Formula  Symmetry  Case  Theory  Ionisation energy [eV]
Ca3MgO4  P4/mmm  (101) surface  ML-DFT-LDA  4.38
Mg5Al9BO20(11-23) slab  R-3  -  ML-r2SCAN meta-GGA  5.96